Estimated by a model fitted to DFT

According to surrogate HSE, the oxygen–carbon complex (O_Ge–C_Ge) in diamond-cubic Ge has an E_bind (Fermi energy at mid-gap, isolated defects minus complex) of 0.82 eV.
According to surrogate HSE, the carbon–tellurium complex (C_i–Te_O) in anatase O2Ti (#141) (remark: shallow levels aren't counted) has a transition level (2+/0) above Ev of 3.29 eV.
According to ML-estimated HSE, diffusion of interstitial iron in ordered ferroelectric Hf0.5Zr0.5O2 (#7) (neutral charge state) has a migration barrier of 1.47 eV.
According to ML-predicted HSE, the niobium–arsenic complex (Nb_Hf–As_O) in monoclinic HfO2 (#14) has an E_bind (neutral defects, isolated defects minus complex) of 2.31 eV.
According to ML-predicted HSE, the zirconium–aluminum complex (Zr_O–Al_Zr) in monoclinic O2Zr (#14) has an E_bind (Fermi energy at mid-gap, isolated defects minus complex) of 3.01 eV.
At the ML-estimated HSE level, diffusion of interstitial arsenic in rutile GeO2 (#136) (3+ charge state) shows a migration barrier of 1.88 eV.
According to ML-estimated HSE, the vacancy–molybdenum complex (Vac_O–Mo_La) in A-La2O3 (remark: shallow levels aren't counted) has a donor level (+/0) above Ev of 3.98 eV.
According to ML-r²SCAN, diffusion of interstitial vanadium in wurtzite OZn (#186) (1+ charge state) has a migration barrier of 0.98 eV.
According to ML-predicted HSE, the tungsten–nitrogen complex (W_Ga–N_Sb) in zinc blende GaSb has an E_bind (N_Sb^0 + W_Ga^0 -> (N_Sb-W_Ga)^0, isolated defects minus complex) of 0.47 eV.
According to surrogate HSE, diffusion of interstitial tantalum in zinc blende SeZn (#216) (5+ charge state) has a migration barrier of 1.9 eV.
At the ML-HSE level, the beryllium–oxygen complex (Be_i–O_Al) in alpha-Al2O3 (#167) shows an E_bind (O_Al^- + Be_i^2+ -> (O_Al-Be_i)^+, isolated defects minus complex) of 3.04 eV.
According to estimated r²SCAN, S migration by the interstitial mechanism in BeO (P63mc) (wurtzite, charge +2) has a migration barrier of 1.87 eV.